Ba$_{2}$Mg$_{3}$F$_{10}$ (C2/m), sulfur atom occupying a fluorine lattice site (SF); ML-HSE06 hybrid DFT (remark: further charges may be stable); (+/0) level relative to the valence band maximum: 3.36 eV
LaV2O6(IO3) (Pbcm), H on O's site; ML-r²SCAN with HSE06 band edges (remark: further charges may be stable); (+/0) level relative to the valence band maximum: 2.78 eV
Bi$_{3}$AsO$_{7}$ (C222$_{1}$), oxygen-site vacancy (VO); ML-HSE06 hybrid DFT (remark: further charges may be stable); (+/0) level relative to the valence band maximum: 2.21 eV
Lu$_{7}$AlO$_{12}$ (P-1), titanium atom occupying a lutetium lattice site (TiLu); ML-r²SCAN with HSE06 band edges (remark: further charges may be stable); (+/0) level relative to the valence band maximum: 3.69 eV